compound, functional, remark, result
Ag3Sn on N-terminated diamond(001), ML-r²SCAN with HSE06 band edges, this method failed a lab check, electron barrier 3.3 eV
glassy AlSiPbOx (Al:Si:Pb = 56:36:8), ML-r²SCAN with HSE06's shift, a learned potential made the glass; this method failed a lab check, estimated Tauc gap 5.2 eV